Machine-learning estimates (not calculations).

## tetragonal Al<sub>2</sub>SnTe (space group I-42d)
ML-r2SCAN and r2SCAN+rVV10 results
birefringence Δn: 0.033

## Rb2IrF6 (space group P-3m1)
ML-HSE06 hybrid DFT results
birefringence Δn: 0.036

## monoclinic Sr<sub>2</sub>GeS<sub>8</sub>O<sub>28</sub> (space group P2<sub>1</sub>/c)
ML-HSE06, on the structure from r2SCAN, of the electrons alone, at long wavelengths results
birefringence Δn: 0.020

## orthorhombic LiCuZrS<sub>3</sub> (space group Cmcm)
ML-HSE06 hybrid DFT results
birefringence Δn: 0.642